Estimated by a model fitted to DFT

BaMoO3 (110) deposited on PbSe (100) / ML-estimated r2SCAN+rVV10 (remark: this method failed a lab check: work of separation) / work of separation: 0.82 J/m^2